Surrogate-model predictions

Formula  Method  W_sep [J m⁻²]
hexagonal YSi2(10-11)/VH2(110) stack  ML-estimated r2SCAN+rVV10  1.9